Estimated by a model fitted to DFT

surrogate r2SCAN run on LiTaO3 (R3c), Hf on interstitial sites in the +4 charge state, rhombohedral finished: activation energy for migration = 3.36 eV
surrogate HSE06 run on polar orthorhombic HfO2, Sc on Hf's site next to Ta on Hf's site (remark: shallow levels aren't counted) finished: transition level above valence band (-5/-6) = 5.84 eV
ML-HSE06 run on zinc-blende ZnS (F-43m), Be at a site normally held by Zn with Al occupying one Zn site as its nearest neighbour finished: binding energy for all-neutral constituents = 0.06 eV
estimated HSE06 run on α-Al2O3, Cu on Al's site next to Na on Al's site finished: neutral binding energy = 1.09 eV